Estimates, from a fitted model

ML-estimated c-axis lattice constant [Å]
Ti3.95K0.05CoBi2 (I4/mcm): 5.30
LuMo6Ge6 (P6/mmm): 7.60
Ti2Co4As3 (P-62m): 3.927
Y4Sn2S3O7 (I41/amd): 11.77
DyGa3(BS3)4 (R32): 10.25
VCr6Te2 (P-62m): 5.27
Ba0.25Mg0.75O (R3m): 9.34
Cs3V2F9 (P63/mmc): 8.67
AlCo3Sb (P63/mmc): 6.08
MgAlSiH (P3m1): 5.06
SmRu4Si6 (I-42m): 8.99
K21Ag3Te12S16 (R-3c): 13.15